Surrogate-model predictions

formula; space group; system; theory; result
ZrO2; P42/nmc; C migration by the interstitial mechanism, tetragonal, charge -2; ML-estimated r2SCAN; migration enthalpy 1.48 eV
GaN; -; H interstitial [-1], wurtzite; estimated HSE06; migration barrier 1.7 eV